Surrogate-model predictions

- fluorite-type NiSi2, migration of the Ga_Ni–V_Ni pair: ML-DFT-r2SCAN migration barrier 3.46 eV
- bixbyite In2O3 (Ia-3), C on In's site next to interstitial Cu: ML-estimated DFT-HSE06 pairing energy (energy released on pairing) for (C_In-Cu_i)^{+1} from C_In^{+1} + Cu_i^{+1} + e⁻ 1.32 eV
- β-SiC, complex formed by substitutional S on the C site and substitutional As on the Si site: ML-DFT-HSE06 pairing energy (energy released on pairing) for neutral defects -0.1 eV
- CuAu-I ordered InGaAs2 (P-4m2), Al on Ga's site next to Sc on In's site, an ordered alloy: estimated DFT-HSE06 pairing energy (energy released on pairing) for EF at the CBM -0.04 eV
- rutile GeO2, complex formed by substitutional Zn on the Ge site and substitutional Ti on the Ge site: ML-predicted DFT-HSE06 (remark: shallow levels aren't counted) (+1/0) defect level below the bottom of the conduction band 3.55 eV
- baddeleyite-type HfO2, complex formed by interstitial C and substitutional Lu on the Hf site: ML-predicted DFT-HSE06 (remark: shallow levels aren't counted) (-1/-2) defect level above the top of the valence band 3.86 eV
- tetragonal TiSrO3, interstitial P (P_i) diffusion, charge state -1: ML-estimated DFT-HSE06 migration barrier 1.22 eV
- zinc-blende GaAs (F-43m, no. 216), complex formed by substitutional Mg on the Ga site and substitutional F on the As site: estimated DFT-HSE06 (remark: shallow levels aren't counted) (+1/0) defect level above the top of the valence band 0.95 eV
- monoclinic ZrO2 (P21/c, no. 14), complex formed by interstitial Ni and interstitial Cl: surrogate DFT-HSE06 pairing energy (energy released on pairing) for (Cl_i-Ni_i)^{+3} from Cl_i^{+1} + Ni_i^{+2} 0.03 eV
- diamond cubic Si (Fd-3m), interstitial Co next to interstitial Co: ML-predicted DFT-HSE06 pairing energy (energy released on pairing) for neutral defects 0.52 eV
- beta-Ga2O3 (C2/m, no. 12), complex formed by substitutional Ta on the Ga site and substitutional Li on the Ga site: ML-DFT-HSE06 pairing energy (energy released on pairing) for (Li_Ga-Ta_Ga)^{+2} from Li_Ga^{0} + Ta_Ga^{+2} 0.57 eV
- low quartz (SiO2), complex formed by a Si interstitial and an O vacancy: surrogate DFT-HSE06 (remark: shallow levels aren't counted) (0/-1) defect level above the top of the valence band 6.56 eV